Surrogate-model predictions

surrogate HSE06 run on 4H-SiC (space group P63mc), complex of Te occupying one C site and N on the C sublattice at nearest-neighbour separation finished: energy lowering upon pairing, N_C(+1) + Te_C(+2) → N_C–Te_C(+3) = -0.7 eV
estimated HSE06 run on α-Al2O3, 1NN complex of the V_O defect with the Fe_Al substitutional defect (remark: shallow levels aren't counted) finished: thermodynamic -2/-3 level above the valence band = 7.82 eV
ML-predicted HSE06 run on rutile SnO2, Mo_Sn-Sn_i complex (remark: shallow levels aren't counted) finished: position of the +4/+2 level above the VBM = 1.73 eV
estimated HSE06 run on monoclinic HfO2, La_Hf-Be_i complex finished: complex binding energy, La_Hf(-1) + Be_i(-2) → La_Hf–Be_i(-3) = 0.02 eV